ML estimates for materials that may not exist (not simulated directly).

Task: estimate the ML-DFT-r2SCAN result for a neutral O monovacancy in Mg₁₄V₇CdBi₂Cl₇O₃₂ (P1̄) (oxygen-rich environment).
Answer: energy of formation 4.35 eV

Q: What does ML-DFT-r2SCAN give for a neutral O vacancy in NaAcLaSbO6 (R-3) (O-rich)?
A: The energy of formation is 4.36 eV.